1. Ca6CO2 (P-31m), (21-31) surface: ML-PBEsol surface energy 0.59 J/m²
2. GeSn2S5 (Pnma), (103) surface: ML-r²SCAN+rVV10 surface energy 0.25 J/m²
3. (20-21) Y3SiN2 surface (P63/mmc, no. 194): ML-PBEsol surface energy 1.28 J/m²
4. (0001) KHfTe2 surface (R-3m, no. 166): ML-r²SCAN+D4 surface energy 0.42 J/m²
5. LiGaN2 (P42/mmc), (212) surface: ML-r2SCAN surface energy 0.90 J/m²
6. (10-17) K2BaCd2H8 surface (R-3m, no. 166): ML-r²SCAN+rVV10 surface energy 0.33 J/m²
7. (100) Au2Fe3Mg surface (I-43m, no. 217): ML-r2SCAN surface energy 1.37 J/m²
8. (112) HfAuGeAl surface (P4/nmm, no. 129): ML-r2SCAN surface energy 1.17 J/m²
9. Sc3InN (Cmcm), (010) surface: ML-PBEsol surface energy 1.46 J/m²
10. (111) Hf2ZrMo3C6 surface (P-4m2, no. 115): ML-r2SCAN surface energy 2.51 J/m²
11. HfPt4Al (I4/mmm), (102) surface: ML-r2SCAN surface energy 2.05 J/m²
12. Cs14H2Br9Cl3 (I4/mmm), (105) surface: ML-r²SCAN+rVV10 surface energy 0.22 J/m²